Surrogate-model predictions

| formula | symmetry | case | method | migration barrier [eV] |
|---|---|---|---|---|
| ZrO2 | P2_1/c | tungsten hopping between interstitial positions, monoclinic, neutral | ML-predicted r²SCAN | 2.74 |
| YOF | R-3m | Mn migration by the interstitial mechanism, rhombohedral, charge +2 | ML-HSE | 2.03 |
| Al2O3 | C2/m | Sb migration by the interstitial mechanism, θ-phase, charge +1 | surrogate r²SCAN | 0.49 |
| ZnO | P6_3mc | vacancy-assisted diffusion of substitutional carbon on oxygen sites, wurtzite, +2 charge state | ML-estimated HSE | 1.77 |
| GeO2 | P3_121 | tellurium hopping between interstitial positions, α-quartz, +4 charge state | ML-r²SCAN | 1.26 |
| SiC | P63mc | Re migration by the vacancy mechanism, 4H, on C's site, paired with a vacancy of C, charge 0 | surrogate r²SCAN | 4.55 |
| BeO | P63mc | Sc migration by the vacancy mechanism, wurtzite, on Be's site, paired with a vacancy of Be, charge -1 | ML-HSE | 2.3 |
| Ga2O3 | C2/m | carbon hopping between interstitial positions, β-phase, -2 charge state | ML-r²SCAN | 1.48 |
| CdTe | F-43m | vacancy-assisted diffusion of substitutional silicon on tellurium sites, zinc-blende, neutral | estimated r²SCAN | 1.31 |
| TiSi2 | Fddd | Al migration by the vacancy mechanism, C54, on Si's site, paired with a vacancy of Si | ML-estimated r²SCAN | 1.1 |
| BAs | F-43m | vanadium hopping between interstitial positions, zinc-blende, +2 charge state | ML-estimated HSE | 2.85 |
| YF3 | Pnma | B migration by the interstitial mechanism, orthorhombic, charge -1 | estimated HSE | 1.31 |
| Al5Y3O12 | Ia-3d | vacancy-assisted diffusion of substitutional sulfur on oxygen sites, garnet, +2 charge state | ML-HSE | 1.81 |
| WS2 | P63/mmc | Br migration by the interstitial mechanism, bulk 2H, charge +1 | ML-estimated HSE | 0.69 |
| SiO2 | P3_221 | antimony hopping between interstitial positions, α-quartz, +5 charge state | surrogate HSE | 1.48 |
| ZnS | F-43m | vacancy-assisted diffusion of substitutional titanium on zinc sites, zinc-blende, neutral | ML-estimated r²SCAN | 1.49 |